Surrogate-model predictions

1. anti-ThCr2Si2-type Gd2BiO2(001)/cubic FeS2(100) stack: surrogate r2SCAN+rVV10 (remark: this method failed a lab check: work of separation) work of separation 2.7 J/m²
2. orthorhombic MgTe2O5(001)/cubic C(110) stack: surrogate r2SCAN+rVV10 work of separation 0.6 J/m²
3. orthorhombic Nb3B4(101)/hexagonal CuS(0001) stack: surrogate r2SCAN+rVV10 work of separation 3.5 J/m²
4. trigonal Ta2C(0001)/tetragonal NbPd3(001) stack: surrogate r2SCAN+rVV10 work of separation 5.5 J/m²
5. hexagonal Ti(10-11)/rhombohedral HgIn(10-14) stack: surrogate r2SCAN+rVV10 work of separation 2.7 J/m²
6. Y(0001)/NaTaO3(010) (orthorhombic perovskite structure) interface: surrogate r2SCAN+rVV10 (remark: this method failed a lab check: a work of adhesion's change between two substrates) work of separation 1.3 J/m²
7. hexagonal NdGa2(0001)/L12 VIr3(100) stack: surrogate r2SCAN+rVV10 work of separation 4.2 J/m²
8. cubic ScSe(100)/scheelite-type CaZnF4(101) stack: surrogate r2SCAN+rVV10 (remark: this method failed a lab check: work of separation) work of separation 1.1 J/m²